According to ML-r2SCAN+U, MnSO4 (#25) (T/K = 300) has a phonon thermal conductivity of the isotopically pure crystal of 2.36 W m-1 K-1.
According to ML-r2SCAN+U, Mg14ZnNiO16 (P21) has a shear elastic modulus of 128 GPa.
According to ML-r2SCAN with hybrid band edges, the Be0.8Hf0.2O1.2/4H-SiC insulator-semiconductor interface (remark: a learned potential made the glass; this method failed a lab check) has an electron barrier height of 1.60 eV.
According to ML-r2SCAN, ZrRu2GaB (#123) has a formation energy of -0.52 eV atom⁻¹.
According to ML-r2SCAN, Mg2Ir3PdP4 (#149) has a shear elastic modulus of 45.4 GPa.
At the ML-HSE06+SOC level, the In0.5Al0.5As/In0.6875Al0.3125P heterojunction on a (001) InP substrate (remark: this method failed a lab check) shows a VBM of the first layer relative to the second layer of 0.22 eV.
At the ML-r2SCAN+rVV10 level, BL As2S3 (remark: this method failed a lab check) shows a work of separation of 0.261 J m-2.
At the ML-r2SCAN level, LaGdO3 (P3m1) (temperature: 300) shows a κ_L (avg., isotopically pure, 300 K, r2SCAN-BTE) of 4.1 W m-1 K-1.
At the ML-r2SCAN+rVV10 with HSE06 band edges level, the monoclinic LaNbO4(110)/cubic MgTe2(110) interface shows a VBM of the film relative to the substrate of -2.58 eV.
According to ML-r2SCAN+rVV10, non-crystalline Se14Te34Ti52 (remark: a learned potential made the glass) has an elastic modulus of 57 GPa.
At the ML-r2SCAN level, Mg2Ir2Sn (C2/c) shows a plasma frequency ω_p of 1.90 eV.
At the ML-r2SCAN+rVV10 level, C5H4(001) surface (#6) shows an ionisation energy of 4.52 eV.
At the ML model of a learned potential level, amorphous V22Sb8Se59Po11 shows a ρ of 4.76 g cm⁻³.
At the ML-HSE06 level, Lu3Y5O12 (#1) shows an ion-clamped dielectric constant of 3.57.
At the ML-r2SCAN level, the (212) surface of Sc3RuAg2 (P4/mmm) shows a surface formation energy of 1.50 J m-2.
According to ML-r2SCAN, In2GaP3(116) surface (#119) has an ionisation energy of 5.45 eV.
According to ML-r2SCAN, MnRhZn4 (Immm) has a plasma frequency ω_p of 3.76 eV.
At the ML model of a dielectric-dependent hybrid+SOC level, the AgNbO3/Ba0.5Pb0.5TiO3 heterojunction on a (001) Ba0.5Ca0.5GeO3 substrate (remark: this method failed a lab check) shows a VBM of the first layer relative to the second layer of -0.17 eV.
According to ML-r2SCAN, Er2B4O9 (#2) has a hole eff. mass of 8.1 m₀.
At the ML-r2SCAN level, amorphous SiO2/HfO2 with an oxide layer of 75% Mg and 25% Eu (remark: a learned potential made the glass; this method failed a lab check; the HfO2 is largely crystalline) shows a ΔV_th of -0.367 V.
At the ML-r2SCAN+rVV10 level, amorphous Ta66Ti34 oxide (remark: a learned potential made the glass) shows an elastic modulus of 98 GPa.
According to ML-r2SCAN+rVV10 with HSE06 band edges, Fm-3m BaO(100) on P42/nmc ZrO2(001), fit 2 has a VBM of the film relative to the substrate of 3.60 eV.
According to ML-r2SCAN, diamond(110) contacted by ZrRuSi has a γ_int of 3.89 J m-2.
At the ML-HSE06 level, amorphous As22Ge27Te40Se11 (remark: a learned potential made the glass) shows a predicted electronic gap not counting tail states of 1.42 eV.